Within ML-DFT (r2SCAN), Ni3PtAs8 (space group C2/m) is found to have a formation energy per atom of -0.30 eV atom⁻¹. Ni3Nb7 (space group P4/mmm) was studied in ML-DFT (r2SCAN), where its formation energy per atom equals -0.07 eV atom⁻¹. Within ML-DFT (r2SCAN), WYN3 (space group C2/c) is found to have a formation energy per atom of -1.18 eV atom⁻¹. Within ML-r²SCAN+rVV10, CdSmKSe3 (space group Cmcm) is found to have a formation energy per atom of -1.57 eV atom⁻¹. V8Ta3Ti (space group P3m1) was studied in ML-DFT (r2SCAN), where its formation energy per atom equals -0.03 eV atom⁻¹. Pd15Sn4Co9Cr3Al7 (space group Pc) was studied in ML-DFT (r2SCAN), where its formation energy per atom equals -0.38 eV atom⁻¹. Mn2RhSbS6 (space group C2/c) was studied in ML-r²SCAN+rVV10, where its formation energy per atom equals -0.65 eV atom⁻¹. Within ML-r²SCAN+rVV10, Sn2InLaBaO8 (space group P213) is found to have a formation energy per atom of -2.49 eV atom⁻¹.